ML-r2SCAN+rVV10 gives CuCdSi3As5 (C2) (at 300 K) a lattice thermal conductivity without isotope scattering of 8.2 W m-1 K-1.
ML-r²SCAN predicts that Dy2Ti3Si4 (P41212) has a ΔHf of -0.85 eV per atom.
ML-r²SCAN gives Mn4Ge3Te3O14 (P1) (remark: without LO-TO splitting) a highest optical phonon frequency at Γ of 805 cm⁻¹.
ML-HSE06 gives TmLuP2S2 (Pnma) (remark: 4f levels left out) an estimated band gap of 0.66 eV.
ML-HSE06 gives Sr2ScUS6 (P21/c) a clamped-ion dielectric permittivity ε(∞) of 5.92.
ML-HSE06, on the structure from r2SCAN gives SnLuO4 (P2/c) a clamped-ion dielectric permittivity ε(∞) of 4.09.
ML-r²SCAN gives PdNi2Th2 (P4/mbm) a ΔHf of -0.54 eV per atom.
ML-r²SCAN gives VB2/InP(110) an interfacial energy per unit area (γ_int) of 1.61 J m⁻².
ML-HSE06 gives the (001) PdB2S4O16 surface (P-1) (from the bulk band edges) an ionization potential of 9.08 eV.
ML-r2SCAN+rVV10 predicts that the neutral fluorine vacancy in AgGeF3 (Pbca) (fluorine chemical potential at its upper limit) has a formation energy of 4.54 eV.
ML-r²SCAN gives Ho2Sm3Cs6Se2F17 (Pnma) a mh of 3.22 m₀.
ML-HSE06 predicts that MgBeTe2 (Pmc21) has an estimated band gap of 2.86 eV.